Machine-learning estimates, not calculations

Q: What does surrogate r2SCAN+rVV10 give for a Tm (10-11)/MgAl$_{2}$Se$_{4}$ (0001) junction (remark: this method failed a lab check: work of separation)?
A: The work of separation is 1.27 J/m².

Task: estimate the surrogate r2SCAN+rVV10 result for a Ta$_{3}$B$_{2}$ (110)/YBO$_{3}$ (100) junction (remark: this method failed a lab check: work of separation).
Answer: work of separation 1.82 J/m²

Q: What does surrogate r2SCAN+rVV10 give for a LaCd (110)/Cu$_{3}$NbSe$_{4}$ (100) junction (remark: this method failed a lab check: work of separation)?
A: The work of separation is 1.44 J/m².

Q: What does surrogate r2SCAN+rVV10 give for a NdCd (100)/Cu$_{2}$CdSiTe$_{4}$ (001) junction (remark: this method failed a lab check: work of separation)?
A: The work of separation is 2.15 J/m².